Calculated results with some random noise added

Q: What does approximate DFT-HSE06 give for nitrogen on the oxygen site adjacent to zinc on the aluminum site in sapphire (Al$_{2}$O$_{3}$)?
A: The (-1/-2) level relative to the valence band maximum is 3.67 eV.

Task: estimate the approximate DFT-HSE06 result for Fe on Ga's site next to Li on Ga's site in wurtzite GaN (P63mc).
Answer: (+1/0) level relative to the valence band maximum 0.61 eV

Q: What does approximate DFT-HSE06 give for N on S's site next to a vacancy of S in 2H-WS2 (P63/mmc)?
A: The (+1/0) level relative to the valence band maximum is 0.35 eV.

Task: estimate the approximate DFT-HSE06 result for titanium on the hafnium site adjacent to zirconium on the hafnium site in monoclinic HfO$_{2}$.
Answer: pair binding energy (E$_{F}$ = E$_{v}$ + E$_{g}$/2, energy cost of separating the pair) -0.34 eV

Task: estimate the approximate DFT-HSE06 result for phosphorus on the silicon site adjacent to a silicon vacancy in zinc-blende SiGe (ordered alloy structure) (remark: P_Si–v_Si(-1) can rearrange into a lower defect; P_Si–v_Si can rearrange into a lower defect; P_Si(+1) can rearrange into a lower defect).
Answer: pair binding energy (($\mathrm{P_{Si}}$-$\mathrm{V_{Si}}$)$^{-1}$ formed from $\mathrm{P_{Si}}^{+1}$ + $\mathrm{V_{Si}}^{-2}$, energy cost of separating the pair) 0.84 eV

Q: What does approximate DFT-HSE06 give for $\mathrm{Ge_{i}}$ migration in cuprite Cu$_{2}$O (2+ charge state)?
A: The migration barrier in all three dimensions is 0.1 eV.

Task: estimate the approximate DFT-HSE06 result for aluminum on the scandium site adjacent to zirconium on the scandium site in cubic Sc$_{2}$O$_{3}$.
Answer: (+1/0) level relative to the valence band maximum 5.18 eV

Task: estimate the approximate DFT-HSE06 result for a carbon–silicon divacancy in 4H-SiC (P6$_{3}$mc, hexagonal) (remark: v_Si can rearrange into a lower defect).
Answer: pair binding energy (($\mathrm{V_{C}}$-$\mathrm{V_{Si}}$)$^{-3}$ formed from $\mathrm{V_{C}}^{0}$ + $\mathrm{V_{Si}}^{-3}$, energy cost of separating the pair) 3.85 eV